Machine-learned estimates follow: all values approximate what the named method would give, and none is a calculation or measurement. Some random noise has been added.

For the binding energy (positive if they attract) (between neutral defects) for the N_O–Nbᵢ pair in fluorite CeO₂, the surrogate hybrid DFT (HSE06) value is 2.5 eV.
Evaluating the complex binding energy (neutral defects, isolated defects minus complex) for P on O's site next to interstitial Ti in ZrSiO4 (I41/amd) with surrogate hybrid DFT (HSE06) gives 5.1 eV.
Checked the surrogate hybrid DFT (HSE06) binding energy (positive if they attract) (between neutral defects) for the P_O–P_O center in monoclinic ZrO2 and got 1.0 eV.
According to surrogate hybrid DFT (HSE06), the Eb (energy cost of separating the pair) for neutral defects for a Fe(Zn)-Ag(i) pair in zinc-blende ZnS equals 1.28 eV.
The surrogate hybrid DFT (HSE06) data give the E_bind for neutral pair from neutral constituents (positive if bound) for the vacancy–Ti complex (V_O–Tiᵢ) in tetragonal SrTiO₃ (I4/mcm) as 0.9 eV.
For an O(i)-Br(F) pair in CaF2 (calcium difluoride) (Fm-3m), the binding energy (positive if they attract) (between neutral defects) expected from surrogate hybrid DFT (HSE06) is 0.57 eV.
The value we adopt for the surrogate hybrid DFT (HSE06) complex binding energy (positive = bound) for neutral defects of the Fe–vacancy complex (Fe<sub>Ga</sub>–V<sub>As</sub>) in CuAu-I ordered InGaAs<sub>2</sub> (P-4m2, chemically ordered alloy) is 0.2 eV.
For the pair binding energy (neutral pair from neutral constituents, energy cost of separating the pair) for the (Mg<sub>Cd</sub>–Sb<sub>Te</sub>) defect complex in CdTe, the surrogate hybrid DFT (HSE06) value is about 0.28 eV.
The pair binding energy (energy of the isolated neutral defects minus that of the neutral pair) obtained with surrogate hybrid DFT (HSE06) for one sulfur atom in place of a host Se atom adjacent to one lithium atom adsorbed on the sheet in ML WSe2 is 0.8 eV.
For the binding energy (positive if they attract) (between neutral defects) of copper in an interstitial position adjacent to a platinum-on-zinc substitution in B4 zinc oxide, surrogate hybrid DFT (HSE06) yields 3.0 eV.
For the chlorine-hydrogen pair (Clᵢ–Hᵢ) in zinc blende ZnTe, the binding energy (positive if they attract) (between neutral defects) at the surrogate hybrid DFT (HSE06) level of theory is 2.33 eV.
What does surrogate hybrid DFT (HSE06) give for the binding energy (cost of moving the two defects far apart, all species neutral) of an added lithium atom on top of the layer and silicon occupying one Se site in adjacent positions in the ML WSe2 lattice? about 2.27 eV.
